ML-DFT (r2SCAN) predicts that Ag2FeI4 (I-42m) has an ion-clamped dielectric constant (r²SCAN) of 4.68.

ML-r2SCAN+rVV10 predicts that the (0001) In5Te6 surface (R-3m) has a workfunction of 5.01 eV.

ML-r2SCAN+rVV10 predicts that Tb2ScTi2SnSe7 (Cccm) has a formation energy from the elements of -1.61 eV per atom.

ML-DFT (r2SCAN) predicts that Hf/Si site exchange in PbHfSi3O9 (P-6c2) (charge: 0) has a swap energy ΔE_swap for two nearby atoms of 2.66 eV.

ML-r2SCAN+rVV10 predicts that Ba3OS7 (Imm2) has an isotope-pure κph at T = 300 K, averaged over directions (BTE, r2SCAN) of 1.47 W/m·K.

ML-DFT (r2SCAN) gives a crystalline Hf gate electrode on a-SiO2 (remark: a learned potential made the glass) a work per unit area to separate the interface without relaxation of 3.34 J/m^2.

ML-hybrid DFT (HSE06) gives Li5CuO4 (C2/m) a predicted band-gap energy of 2.88 eV.

ML-r2SCAN and r2SCAN+rVV10 predicts that FrNa2PS4 (I-42m) has a total (electronic + ionic) dielectric constant of 6.7.

ML-r2SCAN+rVV10 with HSE06 band edges predicts that cubic TaC(100) on a cubic MgTe2(100) substrate, coincidence cell 2 (remark: this method failed a lab check) has an n-SBH of 0.69 eV.

an ML model of a dielectric-dependent hybrid+SOC gives the junction between β-(AlxGa1−x)2O3 (x = 0.75) and β-(AlxIn1−x)2O3 (x = 0.75) on a (010) β-Al1.25Ga0.75O3 substrate (remark: this method failed a lab check) a ΔEc (β-Al1.5In0.5O3 relative to β-Al1.5Ga0.5O3) of -0.85 eV.

ML-DFT (r2SCAN) predicts that the (201) ordered Hf1.5Ti0.5P surface (C2/m) has a workfunction of 3.71 eV.

ML-r2SCAN+rVV10 predicts that TiSi2(010) [Fddd] on tetragonal CuBSe2(110) (remark: this method failed a lab check) has a work of separation per unit area of 1.26 J/m^2.